Estimates, from a fitted model

# ML-estimated forbidden gap [electron volts]; ML-estimated atomic volume Ω [Å³]; ML-estimated linear thermal expansion coefficient [ppm/°C]; ML-estimated Debye temperature [kelvin]
SrFe2(ClO4)2: 2.4 14.82 17.7 310
Na₅Pr₄Ge₄O₁₆F: 5.0 14.11 13.4 410
Ga₁.₉₅B₀.₀₅O₃: 4.9 10.65 6.3 540
Pb₀.₅₅Sn₀.₄₅S: 1.1 25.2 17.0 200
CsSbSe2O8: 4.0 17.02 23.5 230
La₀.₄Ce₀.₆Cu₃Te₃: 0.51 24.0 15.1 210
Na₂ZnSnS₄: 2.6 24.4 16.1 230
K₂Be₃S₄: 4.2 19.72 20.8 380
Zn₀.₉₃Ni₀.₀₇S: 3.0 19.53 8.0 330
Ag₀.₈Li₀.₂Br: 2.7 24.9 33.8 140
InLa0.4Bi1.6S4Cl: 1.5 24.1 15.6 220
Cd₀.₉₈Mn₀.₀₂O: 2.4 13.03 13.6 340
Ba₀.₉₂Pt₀.₀₈Se₃: 1.4 28.3 16.8 200
Cu3P0.8Sb0.2S4: 2.0 18.04 10.7 330
In₂Bi₃O₇I: 2.5 17.02 12.7 240
Sr3DyMn6P7: 0.59 20.2 14.9 330
tetragonal Cd₂GeSe₄ (space group I4̄2m): 1.8 26.4 8.8 190
Ba₃FeS₄Cl₀.₉₆Br₀.₀₄: 1.7 27.6 16.0 230
Sn₀.₇₂Ge₀.₂₈S: 1.3 23.5 13.8 230
Cs₂In₂SeO₃: 2.7 24.1 17.3 190
Tb4Zr(SO)4: 2.1 17.25 10.3 350
Na₃In₃Ge₇S₂₀: 2.8 23.4 12.5 240
Ga₀.₆₁In₀.₃₉Sb: 0.42 30.6 6.3 240
AsP₀.₄Si₀.₆Rh: 0.69 15.84 9.5 370